Machine-learning estimates, not calculations

formula & theory & remark & ideal work of separation [J m-2] \\
\hline
cubic La(100) on ErMg(100) & ML-predicted r²SCAN+rVV10 & - & 2.04 \\
Zr$_2$Ni(101) on LaSe(100) & ML-predicted r²SCAN+rVV10 & - & 1.83 \\
TmIn$_3$(100) on 4H SiC(0001)A & ML-predicted r²SCAN+rVV10 & this method failed a lab check: work of separation & 3.37 \\
Ni$_3$N(0001) on NbC(100) & ML-predicted r²SCAN+rVV10 & - & 3.48 \\
Pm-3m ScPd3(111) on Pm-3m SrTl(100) & ML-predicted r²SCAN+rVV10 & - & 2.19 \\
Ru$_2$Si(010) on MnBi(10$\bar{1}$0) & ML-predicted r²SCAN+rVV10 & - & 2.25 \\
Cu$_3$Al(100) on Sb$_2$Te(0001) & ML-predicted r²SCAN+rVV10 & - & 1.03 \\
Bi(0001) on ErAs(100) & ML-predicted r²SCAN+rVV10 & - & 0.52 \\
MnIr(110) on CoSn$_2$(100) & ML-predicted r²SCAN+rVV10 & - & 2.79 \\
Li$_2$Te(111) on NaH(100) & ML-predicted r²SCAN+rVV10 & - & 0.34 \\
CoSn(0001) on NdMg$_2$(100) & ML-predicted r²SCAN+rVV10 & - & 2.91 \\
TiAl(001) on Si$_3$Ge(112) [diamond structure (110)] & ML-predicted r²SCAN+rVV10 & this method failed a lab check: work of separation & 4.06 \\
Fm-3m Pd(111) on P6422 TaSi2(10-11) & ML-predicted r²SCAN+rVV10 & - & 4.33 \\
ZrB$_2$(10$\bar{1}$1) on Ca(110) & ML-predicted r²SCAN+rVV10 & - & 1.95 \\
Pm-3m YMg(100) on P-6m2 WC(10-10) & ML-predicted r²SCAN+rVV10 & - & 3.79 \\
MnAl(001) on PdSi(011) & ML-predicted r²SCAN+rVV10 & - & 3.04 \\
Ag(100) on FeB(001) & ML-predicted r²SCAN+rVV10 & - & 2.28 \\
Ni(100) on CaCd$_2$Sb$_2$(10$\bar{1}$1) & ML-predicted r²SCAN+rVV10 & this method failed a lab check: work of separation & 2.16 \\
P-3m1 Cs2PtC2(10-10) on I41/amd TiO2(112) & ML-predicted r²SCAN+rVV10 & - & 0.46 \\
C2/m Ni3Sn4(100) on I-42d MgGeP2(110) & ML-predicted r²SCAN+rVV10 & this method failed a lab check: work of separation & 2.04 \\
Cmcm InI(001) on Pnma SrCaGe(101) & ML-predicted r²SCAN+rVV10 & - & 1.1 \\
Fddd TiSi2(111) on P63/mmc MnAs(10-10) & ML-predicted r²SCAN+rVV10 & - & 1.92 \\
MgB$_2$(10$\bar{1}$0) on CuNbO$_3$(110) & ML-predicted r²SCAN+rVV10 & this method failed a lab check: work of separation & 2.81 \\
Mg(0001) on Ta2C(01−11) (anti-CdI2 structure) & ML-predicted r²SCAN+rVV10 & this method has passed no lab check, and failed one on pairs that react & 2.49 \\
Tl(0001)/LiCl(001) interface & ML-predicted r²SCAN+rVV10 & this method failed a lab check: a work of adhesion's change between two substrates & 0.31 \\
Rh(111) on LaS(100) & ML-predicted r²SCAN+rVV10 & - & 2.69 \\
Ti$_3$AlC(110) on ThRh$_3$(111) & ML-predicted r²SCAN+rVV10 & - & 4.46 \\
hexagonal Co(10$\bar{1}$1) on Sc$_3$InN(100) & ML-predicted r²SCAN+rVV10 & - & 3.22 \\
HoTl(110) on AlGa$_3$N$_4$(010) [wurtzite (11-20)] & ML-predicted r²SCAN+rVV10 & this method failed a lab check: work of separation & 1.9 \\
Fd-3m PrPt2(110) on I4/mcm TlInSe2(110) & ML-predicted r²SCAN+rVV10 & this method failed a lab check: work of separation & 1.58 \\
SrCaSi(100) on Sn$_2$S$_3$(001) & ML-predicted r²SCAN+rVV10 & - & 1.86 \\
RbErO$_2$(0001) on 6H SiC(0001)B & ML-predicted r²SCAN+rVV10 & - & 0.8 \\